Within ML-r2SCAN+rVV10, NaLaSe2 [I41/amd] is found to have an electron effective mass m* of 0.6 mₑ.
V2O3F [Amm2] was studied in ML-r2SCAN+U, where its electron effective mass m* equals 2.7 mₑ.